Estimates, from a fitted model

Columns: ML-estimated polycrystalline bulk modulus [GPa]; ML-estimated shear modulus G [gigapascals]
Fe₃Ge₃Mn₆Sc₂Si₃ 140, 83
NaCaF3 57, 31.9
SnMo0.85Os0.15O4 150, 73
Au₀.₃Pd₀.₇Ti₂ 150, 59
Mn4Nb2S9 62, 32.6
BiSSn (#52) 34, 15.9
Al₂CaHo₂O₇ 190, 110
PbSc₂Se₄ 62, 30.7
Ge₀.₉₃Sb₀.₀₇ 66, 41.7
Ca₀.₉Ba₀.₁Cl₂ 30, 13.4
Ge7Mg2O7S2 42, 25.5
samarium pyrogermanate (Sm₂Ge₂O₇) 140, 57
CCuV₂ 190, 75
CuH₄Na₂ 21, 13.5
SbS (Fm-3m) 37, 18.1
PbFe2Ge2O8 90, 37.8
AlNaO₆Ti₂ 130, 72
CoPPrRu 120, 53
Ba₃Pr₂B₄O₁₁.₂₅S₀.₇₅ 80, 34.3
AlMo₃Pd₂ (#213) 240, 85
CoCuNi 160, 67
Al₂S 66, 37.5
AlBrF₆ 19, 18.0
Mn₃Cu₀.₁Ga₀.₉N₀.₉₁ 120, 77